Machine-learning estimates, not calculations

## NiSi(001) (Pnma) with an YCu5(10-10) (P6/mmm) overlayer
estimated r2SCAN+rVV10 results
ideal work of separation (W_sep): 3.4 J/m^2

## Sb(0001)/Al-terminated AlB2(0001) interface
estimated r2SCAN+rVV10 results
remark: this method has passed no lab check, and failed one on pairs that react
separation work: 0.6 J/m^2

## Al2O3(11-23) (R-3c) with a Ti3AlC2(0001) (P6_3/mmc) overlayer
estimated r2SCAN+rVV10 results
remark: this method failed a lab check: work of separation
ideal work of separation (W_sep): 2.6 J/m^2

## TiRu(111) (Pm-3m) with a Cr(111) (Im-3m) overlayer
estimated r2SCAN+rVV10 results
ideal work of separation (W_sep): 5.8 J/m^2

## BP(100) (F-43m) with a GaO2H(100) (Pnma) overlayer
estimated r2SCAN+rVV10 results
ideal work of separation (W_sep): 1.5 J/m^2

## SrHg(111) (Pm-3m) with a Fe2B(211) (I4/mcm) overlayer
estimated r2SCAN+rVV10 results
ideal work of separation (W_sep): 1.9 J/m^2

## InBi(001) (P4/nmm) with a K(100) (Im-3m) overlayer
estimated r2SCAN+rVV10 results
ideal work of separation (W_sep): 1 J/m^2

## GaSe(0001) (P6_3/mmc) with a SrMg2Bi2(0001) (P-3m1) overlayer
estimated r2SCAN+rVV10 results
ideal work of separation (W_sep): 0.3 J/m^2

## Ta(100) (Im-3m) with a ZrB2(11-20) (P6/mmm) overlayer
estimated r2SCAN+rVV10 results
ideal work of separation (W_sep): 4.5 J/m^2

## ZrO2(100) (P4_2/nmc) with a Ti2AlN(0001) (P6_3/mmc) overlayer
estimated r2SCAN+rVV10 results
remark: this method failed a lab check: work of separation
ideal work of separation (W_sep): 2.6 J/m^2

## ScTe(10-10) (P6_3/mmc) with a PdTe(10-11) (P6_3/mmc) overlayer
estimated r2SCAN+rVV10 results
ideal work of separation (W_sep): 0.9 J/m^2

## KCl(110) (Fm-3m) with a MgB2(10-10) (P6/mmm) overlayer
estimated r2SCAN+rVV10 results
remark: this method failed a lab check: work of separation
ideal work of separation (W_sep): 0.7 J/m^2

## SnO2(110) (P4_2/mnm) with a ScPt(110) (Pm-3m) overlayer
estimated r2SCAN+rVV10 results
remark: this method failed a lab check: work of separation
ideal work of separation (W_sep): 2.4 J/m^2

## ZnSb(100) (Pbca) with a Ba2MgWO6(100) (Fm-3m) overlayer
estimated r2SCAN+rVV10 results
ideal work of separation (W_sep): 0.6 J/m^2

## LaRh2(100) (Fd-3m) with a TiRu(111) (Pm-3m) overlayer
estimated r2SCAN+rVV10 results
ideal work of separation (W_sep): 3.8 J/m^2

## Pm-3m RuAl(100) on Pm-3m HoTl(110)
estimated r2SCAN+rVV10 results
ideal work of separation (W_sep): 4.1 J/m^2

## P4/mmm TaRu(101) on Fm-3m Ag(100)
estimated r2SCAN+rVV10 results
ideal work of separation (W_sep): 2.9 J/m^2

## Pbam PbZrO3(100) on Pnma Sb2Se3(100)
estimated r2SCAN+rVV10 results
ideal work of separation (W_sep): 0.4 J/m^2

## HfO2(010) (Pbca) with a K2S(110) (Fm-3m) overlayer
estimated r2SCAN+rVV10 results
ideal work of separation (W_sep): 0.9 J/m^2

## BaSb2O6(10-12) (P-31m) with a SrWO4(001) (I4_1/a) overlayer
estimated r2SCAN+rVV10 results
ideal work of separation (W_sep): 1 J/m^2

## P63/mmc AuSn(10-10) on P63/mmc Os(10-10)
estimated r2SCAN+rVV10 results
ideal work of separation (W_sep): 2.9 J/m^2

## PtSe2(0001) (P-3m1) with a NdZn(100) (Pm-3m) overlayer
estimated r2SCAN+rVV10 results
ideal work of separation (W_sep): 2.1 J/m^2

## PbTiO3(100) (Pm-3m) with a Li(110) (Im-3m) overlayer
estimated r2SCAN+rVV10 results
remark: this method failed a lab check: work of separation
ideal work of separation (W_sep): 1.9 J/m^2

## Ag3PO4(110) (P-43n) with an InP(110) (F-43m) overlayer
estimated r2SCAN+rVV10 results
ideal work of separation (W_sep): 1.2 J/m^2

## WSe2(0001) (P6_3/mmc) with a CrSb(10-10) (P6_3/mmc) overlayer
estimated r2SCAN+rVV10 results
remark: this method failed a lab check: work of separation
ideal work of separation (W_sep): 0.3 J/m^2

## TiAl(001) (P4/mmm) with a Co2MnGa(100) (Fm-3m) overlayer
estimated r2SCAN+rVV10 results
ideal work of separation (W_sep): 6.1 J/m^2

## Fd-3m YNi2(110) on Pm-3m CuAu3(110)
estimated r2SCAN+rVV10 results
ideal work of separation (W_sep): 3.6 J/m^2

## ThTe(110) (Pm-3m) with a WN(10-10) (P-6m2) overlayer
estimated r2SCAN+rVV10 results
ideal work of separation (W_sep): 2.4 J/m^2

## R-3m B(10-11) on R-3 ZnTiO3(0001)
estimated r2SCAN+rVV10 results
ideal work of separation (W_sep): 3.1 J/m^2

## ZrO2(110) (P2_1/c) with an AlNbO4(20-1) (C2/m) overlayer
estimated r2SCAN+rVV10 results
ideal work of separation (W_sep): 1.3 J/m^2

## Co(100) (Fm-3m) with a ZrS(001) (P4/nmm) overlayer
estimated r2SCAN+rVV10 results
ideal work of separation (W_sep): 2.3 J/m^2

## CrO2(101) (P4_2/mnm) with a CrB(111) (Cmcm) overlayer
estimated r2SCAN+rVV10 results
ideal work of separation (W_sep): 3 J/m^2